ML estimates

HgGaAlS4 (I-4), (001) surface by ML-r²SCAN+rVV10 => ionization potential 6.42 eV
Pnma YAlO3(100) on F-43m CdTe(110) by ML-r²SCAN+rVV10 with HSE06 band edges => valence offset (film less substrate) -2.75 eV
monolayer ZrSe2 on NbC(100) by ML-r²SCAN+rVV10 with HSE06 band edges (remark: this method failed a lab check) => electron barrier 0.23 eV
TaSe3 bilayer by ML-r²SCAN+rVV10 (remark: this method failed a lab check) => work of separation 0.381 J/m²
Al3Ti2 (C2/m) by ML-r²SCAN => estimated band gap 0.00 eV
K2TiO3 (P-3) by ML-HSE => electronic permittivity 2.75
BiCrPd12Re2 (Fmm2) by ML-r²SCAN => shear modulus 64 GPa
MgO5Si2 (Pbam), Si and Mg on each other's sites, charge: 0 by ML-r²SCAN => energy to exchange two nearby atoms 4.17 eV
Cs4P2Zn (R-3m) by ML-r²SCAN+rVV10 => estimated band gap 1.08 eV
Hf2Si on AlAs(110) by ML-r²SCAN => interface energy 1.06 J/m²
(001) AuGaO5Pd2Zr7 surface (Pmmm) by ML-r²SCAN => work function 3.84 eV
Cu(110)/single-layer GeS by ML-r²SCAN+rVV10 with HSE06 band edges (remark: this method failed a lab check) => electron barrier 0.91 eV
a-Ag0.07Te0.93 by ML-r²SCAN+rVV10 (remark: a learned potential made the glass) => Young's modulus 22.8 GPa
F2Ge2Ho3LiO8 (C2/c), As atom occupying a Ge lattice site (As_Ge), at the chemical potential limit most favorable to the defect by ML-r²SCAN with HSE06 band edges (remark: further charges may be stable) => formation energy with Fermi level in mid gap 0.16 eV
BiCuSnTe3 (P21/m) by ML-r²SCAN+rVV10 => formation energy -0.15 eV/atom
Al17Au11Cu2GeY5 (C2/m) by ML-r²SCAN => plasma frequency 4.12 eV